Surrogate-model predictions

With surrogate r2SCAN+rVV10, we obtain for TmAu (110) [Pm-3m] on top of Bi (01-12) [R-3m] a work of separation (WoS) of 1.65 J/m^2.
With surrogate r2SCAN+rVV10, we obtain for Imm2 Cu2SnTe3(010) on Pnma Nb2C(011) a work of separation (WoS) of 1.88 J/m^2.